Estimates for ideal, clean interfaces

[estimated r²SCAN+rVV10] rhombohedral B13C2(0001) on tetragonal TaO2(101): interface separation energy = 3.63 J m⁻²
[estimated r²SCAN+rVV10] I4/mmm La2BiO2(101) on R-3m Cs2O(0001) (remark: this method failed a lab check: work of separation): interface separation energy = 0.29 J m⁻²
[estimated r²SCAN+rVV10] cubic LaCd(100) on cubic LuIr2(111): interface separation energy = 3.69 J m⁻²
[estimated r²SCAN+rVV10] tetragonal YB4(001) on tetragonal Zr3GeO8(001) (remark: this method failed a lab check: work of separation): interface separation energy = 3.42 J m⁻²